These calculated values have been blurred a little, so none is exact

approximate HSE06 predicts that V_N–Ti_Si in β-Si₃N₄ has a (0/−) acceptor level above the valence band of 2.56 eV.
approximate HSE06 gives Y_Al–Ga_Al in wurtzite AlN (remark: at or just beyond a band edge in HSE06) a (0/−) acceptor level above the valence band of 5.96 eV.
approximate HSE06 predicts that La on Zr's site in ZrSiO4 (I41/amd) has a (0/−) acceptor level above the valence band of 0.31 eV.
approximate HSE06 gives C on O's site next to Sr on Hf's site in HfZrO4 (Pc) (an ordered alloy) a (0/−) acceptor level above the valence band of 3.42 eV.
approximate HSE06 gives Zr_Y–Zr_Y in C-type Y₂O₃ a (−/2−) double acceptor level above the valence band of 5.81 eV.
approximate HSE06 gives V_Ca–La_Ca in fluorite CaF₂ (remark: at or just beyond a band edge in HSE06) a (−/2−) double acceptor level above the valence band of 9.91 eV.
approximate HSE06 predicts that Ti_Si–Sc_Si in 4H-SiC has a (0/−) acceptor level above the valence band of 0.35 eV.
approximate HSE06 predicts that N_O–N_O in monoclinic ZrO₂ (P2₁/c) has a (2+/+) double donor level above the valence band of 2.41 eV.
approximate HSE06 predicts that F on O's site next to a vacancy of N in Si2N2O (Cmc21) (remark: F_O–v_N(+4) may not be converged; F_O–v_N can rearrange into a lower defect; at or just beyond a band edge in HSE06) has a (4+/2+) transition level above the valence band of -0.21 eV.
approximate HSE06 gives Fᵢ–Mn_Ga in wurtzite GaN (remark: Mn_Ga–F_i can rearrange into a lower defect) a (0/−) acceptor level above the valence band of 0.86 eV.
approximate HSE06 predicts that Ga on Zn's site next to W on In's site in InGaZnO4 (P2/m) (an ordered alloy) (remark: Ga_Zn–W_In(+4) may not be converged) has a (4+/3+) transition level above the valence band of 2.49 eV.
approximate HSE06 gives the point defect Hᵢ in cubic diamond (C) a (0/−) acceptor level above the valence band of 3.91 eV.
approximate HSE06 predicts that Nᵢ–Si_Hf in monoclinic HfO₂ (P2₁/c) has a (2+/+) double donor level above the valence band of 1.86 eV.
approximate HSE06 predicts that Se_S–N_S in molybdenite (MoS₂) (P6₃/mmc) (remark: N_S–Se_S(-1) has its parts in two layers) has a (0/−) acceptor level above the valence band of -0.12 eV.
approximate HSE06 gives N on O's site next to a vacancy of O in hexagonal La2O3 (P-3m1) (remark: a level of N_O–v_O may be missing) a (2−/3−) triple acceptor level above the valence band of 6.1 eV.
approximate HSE06 predicts that V_Si–P_Si in diamond cubic Si (Fd3̄m) has a (+/0) donor level above the valence band of 0.26 eV.